Throughout this document, values are a machine-learned model's estimates of what the named functional would produce, not calculations or measurements. Some random noise has been added.

The ML-predicted HSE06 prediction for the pair stabilization energy (energy saved by combining two neutral defects into a neutral complex) of a pair of adjacent defects in quartz-type GeO2 comprising an interstitial Co atom and substitutional Ru on the Ge site is 4.5 eV.
We consider one Si atom in place of a host Ge atom at an interface site in the YIr2 (relaxed from COD 2310885)/Ge(110) stack (remark: an idealized interface), for which the ML-predicted r2SCAN segregation energy (dopant energy at the best interface site minus that inside the semiconductor) is -0.7 eV.
With exchange and correlation described by ML-predicted HSE06, the defect-pair binding energy for one Cr atom in an interstitial position next to a single Ti interstitial in silicon (remark: all defects neutral) is 1.3 eV.
If you need the defect-pair binding energy (all species neutral, positive for attraction) for wurtzite BeO in which a single O vacancy has captured a single Nb interstitial, ML-predicted HSE06 gives 4.1 eV.
Property: work of separation after relaxation; system: the Al3Sc(111)/WSi-ended W5Si3(110) (W5Si3 structure) junction incorporating N at an areal density of 6.7 nm^-2 (remark: not checked against measurements); ML-predicted r2SCAN value: 2.0 J/m2.
Q: What is the ML-predicted r2SCAN+rVV10 relaxed work of adhesion for ruthenium diboride-type OsB2(110) coated with Tl(0001), with 6.7e14 atoms/cm² of Cl at the boundary (remark: this method has passed no lab check, and failed one on pairs that react)? A: 0.3 J/m².
Property: association energy (energy released on pairing, with all species neutral); system: the Mn_i defect with one Bi atom in place of a host O atom as its nearest neighbour in In2O3; ML-predicted HSE06 value: about 1.38 eV.
